Machine-learning estimates for materials that may not exist.

ML-DFT (r2SCAN) run on CsRb2SrCl5 [Immm, no. 71] finished: electronic dielectric permittivity ε_el (r2SCAN meta-GGA) = 2.35
ML-RPBE run on YZrMg(001) [I4/mmm, no. 139] finished: E_ad of O using RPBE = -2.55 eV
ML-DFT (r2SCAN) run on Cu2CdO2(SO4) [P-1, no. 2] finished: conduction-band effective mass = 13.6 mₑ
ML-DFT (r2SCAN) run on amorphous H16N36Ti42W6 (1.729 g/cm3) (remark: a learned potential made the glass) finished: static relative permittivity ε_r = 18.0